Surrogate-model predictions for known or invented materials

SrCo2Ge2 (I4/mmm) was studied in ML-DFT-r2SCAN, where its shear modulus μ equals 54 GPa.
ScFePtP2 (I-43m) was studied in ML-DFT-r2SCAN, where its shear modulus μ equals 47.2 GPa.